Surrogate-model predictions

corundum (Al2O3), P occupying one Al site paired with Ti on the Al sublattice at nearest-neighbour distance by surrogate HSE06 (remark: shallow levels aren't counted) → distance of the -4/-5 level below the conduction band 0.4 eV
4H-SiC, Pd on C's site next to Si on C's site by estimated HSE06 (remark: shallow levels aren't counted) → position of the 0/-1 level above the VBM 2.12 eV
monoclinic HfO2, As substituting for Hf directly beside a vacancy on the O sublattice by ML-HSE06 (remark: shallow levels aren't counted) → position of the -2/-3 level above the VBM 4.79 eV